crystal, space group, theory, predicted minimum direct band gap [eV]
YCu3Cl6, P-62m, ML-DFT (r2SCAN), 2.1
VP4O12, C2/c, ML-hybrid DFT (HSE06), 2.9
K₈Mg₃Ga₄WF₂₈, #1, ML-HSEsol, 2.5
BeZnGaSbN₄, #134, ML-r²SCAN+rVV10, 1.5